Estimates, from a fitted model

Each compound, then its ML-estimated band gap [eV]
Cu1.2Ag1.8SbS4: 1.13
Cs2MnSbBr6: 2.10
Pmmn LiTe2S5: 1.66
P21/c BaSnAs2: 0.71
Co2Sn3Se3: 0.35
Al0.78In0.22N: 4.13
KTbMgTe3: 2.09
Sn0.02Ge0.98Te: 0.64